P21/m V2O5(001) on Pnma SnSe(100) was studied in ML-r²SCAN+rVV10, where its dipole potential step across the interface equals 2.66 eV. hexagonal Zr5Al3C(10-10) on an orthorhombic SrSi6N8(010) substrate was studied in ML-r²SCAN+rVV10, where its dipole potential step across the interface equals 0.18 eV.